Crystal, Space group, Method, Maximum TSM electromechanical coupling k² [%]
orthorhombic ordered CdSe0.75Te0.25, "Pmn21, orthorhombic", ML-r²SCAN+rVV10 and r²SCAN, 2.4
triclinic Zn12TiGe5O24, "P1, triclinic", ML-r2SCAN, 1.4
triclinic ordered Sr1.5Ca0.5NiWO6, "P1, triclinic", ML-r²SCAN+U and HSE06, 0.7
CrNbO4, Pnc2, ML-r2SCAN, 6.8
rhombohedral KRhSeS, "R3m, rhombohedral", ML-r²SCAN+rVV10 and r²SCAN, 1.3
AlRuSbO6, P42nm, ML-r²SCAN and HSE06, 0.1
Na2HgSn2S6, Cc, ML-r2SCAN, 9.1
MoIrAs, F-43m, ML-r2SCAN, 0.4
triclinic ZnAlGaTeS3, "P1, triclinic", ML-r²SCAN+rVV10 and r²SCAN, 1.0
triclinic AlPSe3S, "P1, triclinic", ML-r²SCAN+rVV10 and r²SCAN, 0.8
Ba3CaNi2W2O12, P1, ML-r²SCAN+U and HSE06, 0.6
hexagonal ordered Ga0.75Al0.25Se, "P63mc, hexagonal", ML-r²SCAN+rVV10 and r²SCAN, 0.1
orthorhombic Ga2SiS5, "Cmc21, orthorhombic", ML-r²SCAN+rVV10 and r²SCAN, 1.1
monoclinic BeHg4PdSe5S, "P21, monoclinic", ML-r²SCAN+rVV10 and r²SCAN, 2.8
orthorhombic NbAlV3B3O16, "Pnc2, orthorhombic", ML-r2SCAN, 1.8
orthorhombic CdN2, "Pna21, orthorhombic", ML-r2SCAN, 4.5
CaZrV2O8, I-4m2, ML-r2SCAN, 0.1
orthorhombic CuMg2AlSe4, "Pmn21, orthorhombic", ML-r²SCAN+rVV10 and r²SCAN, 2.9
tetragonal Hf3Ga2SnBi2O14, "I-4m2, tetragonal", ML-r2SCAN, 2.6
tetragonal MnSnHfO6, "P42nm, tetragonal", ML-r²SCAN+U and HSE06, 0.0
orthorhombic Si3MnO7, "C2221, orthorhombic", ML-r²SCAN+U and HSE06, 0.5
orthorhombic MgScON, "Pca21, orthorhombic", ML-r2SCAN, 19.6
orthorhombic FrZnSiO3(OH), "P212121, orthorhombic", ML-r2SCAN, 0.3
Cd3As2S8, P-4n2, ML-r2SCAN, 1.6